compound; space group; functional; remark; result
Te3Pb3Au3Se2Cl23; C2/m; ML-r²SCAN+rVV10; -; mean electron mass 1.88 m_e
NaGdRu3Si2As; P4/nmm; ML-r2SCAN; -; plasma frequency 3.31 eV
Immm Rb2PtS2(013) on P42/nmc HfO2(101); -; ML-r²SCAN+rVV10 with HSE06 band edges; -; valence offset (film less substrate) 3.00 eV
Nb4C2PS; P3m1; ML-rVV10; -; estimated band gap 0.00 eV
Lu2Y2C3; I-4; ML-r²SCAN+rVV10; -; energy of formation -0.40 eV/atom
Ba6Au5 (012) surface; Immm; ML-r2SCAN; -; surface energy 0.43 J/m2
film of tetragonal ZrSiS (001) on cubic BeSe (110); -; ML-r²SCAN+rVV10; this method failed a lab check; work of separation 0.19 J/m²
LuBiOF4; P3m1; ML-HSE06; -; estimated band gap 5.51 eV